Values estimated by a neural network.

ML-r²SCAN gives monoclinic Ru₅W (Cm) a plasma frequency of 5.80 eV.

ML-r²SCAN+U gives orthorhombic Co₂HfO₆Sn (Ibca) (remark: without LO-TO splitting) a top optical phonon of 715 cm⁻¹.

ML-r²SCAN predicts that tetragonal GaNb₂Rh₄Sn (I4/mmm) has a plasma frequency of 3.87 eV.

ML-r²SCAN+D3 gives non-crystalline Te₀.₇₆Ga₀.₁₄As₀.₁ (remark: a learned potential made the glass) a formation energy of -0.02 eV/atom.

ML-r²SCAN predicts that hexagonal FeLa₃MnS₇(11-20) (P6₃) (from the bulk band edges) has an ionization potential of 3.83 eV.

ML-r²SCAN+rVV10 with HSE06 band edges predicts that CsH (100) on YOF (0001) has a valence offset (film less substrate) of 3.53 eV.

ML-HSE06 gives SnTi3O8 (P2/c) a static permittivity of 42.1.

ML-r²SCAN predicts that NiMnAl2O6 (P-1) (temperature: 300) has a mean lattice thermal conductivity with one isotope of each element at 300 K by the Boltzmann equation in r2SCAN of 20.4 W/(m K).